Estimates, from a fitted model

For each compound: ML-estimated energy gap [electron volts]; ML-estimated bulk modulus B [GPa]; ML-estimated enthalpy of formation from the elements [eV/atom]; ML-estimated Vickers hardness [gigapascals]; ML-estimated atomic volume [Å³ per atom]
NaCe3SiS7, 2.49 60 -1.99 4.09 22.7
Ce3Ho3Ni2S11, 0.84 81 -1.96 3.79 21.0
CuAuBr3, 1.45 15.7 -0.35 0.75 26.3
I-4 MgCd2TeSe4, 1.78 36.6 -0.66 1.64 27.8
SnPbN2, 1.04 110 0.16 5.9 15.09
Rb2ZnTe8Ge3, 1.08 16.8 -0.46 1.44 34.8
Dy0.4Ho3.6InAsS9, 2.09 69 -1.68 3.52 21.6
Sr3C2N4, 3.85 62 -0.91 3.18 17.65